{"compound": "cubic Sr6TiO8", "space_group": "Fm-3m, no. 225", "system": "Rh substitutional on Sr (Rh(Sr)), optimal growth conditions for forming the defect", "method": "ML-r2SCAN with HSE06 band edges", "remark": "further charges may be stable", "formation energy with Fermi level in mid gap [eV]": 1.2}
{"compound": "P2O5", "space_group": "Pnma", "system": "interstitial Cu, in the growth that favours it most", "method": "ML-r2SCAN+rVV10 with HSE06 band edges", "remark": "further charges may be stable", "formation energy with Fermi level in mid gap [eV]": 1.9}